Approximate values: calculated results with some random noise added.

Next is the Ga$_{0.75}$In$_{0.25}$As/InP$_{0.625}$As$_{0.375}$ interface on GaAs$_{0.5625}$Sb$_{0.4375}$(001), where approximate HSE06 + SOC puts the valence band offset ΔE$_v$ (positive if lower in the second layer) at about 0.30 eV.
Our approximate HSE06 + SOC estimate of the valence band offset ΔE$_v$ (positive if lower in the second layer) for the In$_{0.75}$Al$_{0.25}$As$_{0.5625}$P$_{0.4375}$/Al$_{0.375}$In$_{0.625}$As interface on InP(001) is -0.2 eV.
When the In$_{0.25}$Ga$_{0.75}$As$_{0.8125}$P$_{0.1875}$/GaAs interface on GaAs(110) is treated with approximate HSE06 + SOC, the valence band offset ΔE$_v$ (positive if lower in the second layer) is 0.06 eV.
Here the valence band offset ΔE$_v$ (positive if lower in the second layer) for the AlSb$_{0.5}$As$_{0.5}$/In$_{0.1875}$Ga$_{0.8125}$As$_{0.5}$Sb$_{0.5}$ interface on InP(110) is given by approximate HSE06 + SOC as about -0.6 eV.
For the LaInO$_3$/LaScO$_3$ interface on LaScO$_3$(001), the approximate dielectric-dependent hybrid + SOC valence band offset ΔE$_v$ (positive if lower in the second layer) is about 0.3 eV.
Estimated valence band offset ΔE$_v$ (positive if lower in the second layer) for the Ge$_{0.75}$Si$_{0.25}$/Ge interface on Si$_{0.34375}$Ge$_{0.65625}$(001) (approximate HSE06 + SOC): -0.33 eV.
The table lists the approximate HSE06 + SOC valence band offset ΔE$_v$ (positive if lower in the second layer) for the Zn$_{0.9375}$Mg$_{0.0625}$S$_{0.9375}$Te$_{0.0625}$/Mg$_{0.0625}$Zn$_{0.9375}$Se interface on ZnSe(001) as about 0.0 eV.
We consider In0.3125Al0.6875N/In0.125Al0.875N on GaN(0001) (remark: this method failed a lab check: barrier for holes), for which the approximate HSE06 + SOC valence band offset ΔE$_v$ (positive if lower in the second layer) is about 0.68 eV.
With exchange and correlation described by approximate HSE06 + SOC, the valence band offset ΔE$_v$ (positive if lower in the second layer) for the Al$_{0.8125}$In$_{0.1875}$P/Al$_{0.625}$In$_{0.375}$P interface on GaAs$_{0.875}$P$_{0.125}$(001) is -0.2 eV.
Approximate HSE06 + SOC predicts the valence band offset ΔE$_v$ (positive if lower in the second layer) for the Al$_{0.4375}$Ga$_{0.5625}$As$_{0.25}$Sb$_{0.75}$/In$_{0.0625}$Al$_{0.5625}$Ga$_{0.375}$Sb interface on InAs(001) to be 0.00 eV.
For the Ga$_{0.3125}$Al$_{0.6875}$N/Ga$_{0.5625}$Al$_{0.4375}$N interface on Al$_{0.625}$Ga$_{0.375}$N(0001) (remark: this method failed a lab check: barrier for holes), the approximate HSE06 + SOC valence band offset ΔE$_v$ (positive if lower in the second layer) is about -0.22 eV.
